- Ga₀.₆₂₅Al₀.₃₇₅P/AlP₀.₅As₀.₅ interface (substrate: GaAs(001)): ML-HSE06 with spin–orbit coupling (remark: this method failed a lab check) Ev(Al₀.₃₇₅Ga₀.₆₂₅P) - Ev(AlAs₀.₅P₀.₅) 0.22 eV
- In0.625Al0.375As0.3125P0.6875/In0.125Al0.875As0.6875Sb0.3125 on GaAs(001): ML-HSE06 with spin–orbit coupling (remark: this method failed a lab check) Ev(In₀.₆₂₅Al₀.₃₇₅As₀.₃₁₂₅P₀.₆₈₇₅) - Ev(In₀.₁₂₅Al₀.₈₇₅As₀.₆₈₇₅Sb₀.₃₁₂₅) -0.55 eV
- Ge/Mg₀.₃₇₅Cd₀.₆₂₅Te interface (substrate: Zn₀.₂₅Cd₀.₇₅Se(001)): ML-HSE06 with spin–orbit coupling (remark: this method failed a lab check) Ev(Ge) - Ev(Cd₀.₆₂₅Mg₀.₃₇₅Te) 0.77 eV
- Ga₀.₃₇₅Al₀.₆₂₅As/AlP₀.₂₅As₀.₇₅ interface (substrate: GaP(001)): ML-HSE06 with spin–orbit coupling (remark: this method failed a lab check) Ev(Al₀.₆₂₅Ga₀.₃₇₅As) - Ev(AlAs₀.₇₅P₀.₂₅) 0.39 eV
- Ga₀.₈₇₅In₀.₁₂₅As/CdS interface (substrate: GaAs(110)): ML-HSE06 with spin–orbit coupling (remark: this method failed a lab check) Ev(In₀.₁₂₅Ga₀.₈₇₅As) - Ev(CdS) 1.37 eV
- Al₀.₉₃₇₅In₀.₀₆₂₅Sb/Al₀.₆₈₇₅Ga₀.₃₁₂₅As₀.₄₃₇₅Sb₀.₅₆₂₅ interface (substrate: GaSb(001)): ML-HSE06 with spin–orbit coupling (remark: this method failed a lab check) Ev(In₀.₀₆₂₅Al₀.₉₃₇₅Sb) - Ev(Al₀.₆₈₇₅Ga₀.₃₁₂₅As₀.₄₃₇₅Sb₀.₅₆₂₅) 0.05 eV
- Ga₀.₇₅In₀.₂₅As/Cd₀.₃₇₅Mg₀.₆₂₅S₀.₁₂₅Se₀.₆₈₇₅Te₀.₁₈₇₅ interface (substrate: InP(110)): ML-HSE06 with spin–orbit coupling (remark: this method failed a lab check) Ev(In₀.₂₅Ga₀.₇₅As) - Ev(Cd₀.₃₇₅Mg₀.₆₂₅S₀.₁₂₅Se₀.₆₈₇₅Te₀.₁₈₇₅) 1.04 eV
- Ge₀.₄₃₇₅Si₀.₅₆₂₅/Ge₀.₂₈₁₂₅Si₀.₇₁₈₇₅ interface (substrate: GaP(001)): ML-HSE06 with spin–orbit coupling (remark: this method failed a lab check) Ev(Si₀.₅₆₂₅Ge₀.₄₃₇₅) - Ev(Si₀.₇₁₈₇₅Ge₀.₂₈₁₂₅) 0.16 eV
- InSb₀.₃₁₂₅P₀.₆₈₇₅/In₀.₂₅Al₀.₇₅As₀.₁₈₇₅Sb₀.₈₁₂₅ interface (substrate: GaSb(001)): ML-HSE06 with spin–orbit coupling (remark: this method failed a lab check) Ev(InP₀.₆₈₇₅Sb₀.₃₁₂₅) - Ev(In₀.₂₅Al₀.₇₅As₀.₁₈₇₅Sb₀.₈₁₂₅) -0.12 eV
- InAs/Al₀.₃₇₅In₀.₆₂₅P interface (substrate: InP₀.₈₁₂₅Sb₀.₁₈₇₅(110)): ML-HSE06 with spin–orbit coupling (remark: this method failed a lab check) Ev(InAs) - Ev(In₀.₆₂₅Al₀.₃₇₅P) 0.48 eV
- In₀.₁₈₇₅Al₀.₁₂₅Ga₀.₆₈₇₅As/Ga₀.₁₂₅In₀.₈₇₅As interface (substrate: InP(001)): ML-HSE06 with spin–orbit coupling (remark: this method failed a lab check) Ev(In₀.₁₈₇₅Al₀.₁₂₅Ga₀.₆₈₇₅As) - Ev(In₀.₈₇₅Ga₀.₁₂₅As) -0.07 eV
- Ge₀.₈₇₅Si₀.₁₂₅/AlAs interface (substrate: Si₀.₇₅Ge₀.₂₅(001)): ML-HSE06 with spin–orbit coupling (remark: this method failed a lab check) Ev(Si₀.₁₂₅Ge₀.₈₇₅) - Ev(AlAs) 1.11 eV